| Formula | Symmetry | Functional | Remark | Result |
|---|---|---|---|---|
| a-Si0.7Zr0.19B0.11O1.184N0.507 | - | ML-r²SCAN+rVV10 | a learned potential made the glass | mass per unit volume 3.0 g/cm³ |
| GaTiN2 | P4/mmm | ML-DFT-r2SCAN | - | enthalpy of formation -0.9 eV atom⁻¹ |
| tetragonal Ba2 O18 Sr4 Tc5 Ti1 | #139 | ML-DFT-HSE06 | - | enthalpy of formation -2.4 eV atom⁻¹ |
| a-Al0.6Y0.4O1.5/1L-MoS2 interface | - | ML-r²SCAN with hybrid band edges | a learned potential made the glass; this method failed a lab check | conduction band offset ΔE_c (positive if lower in MoS2) 3.0 eV |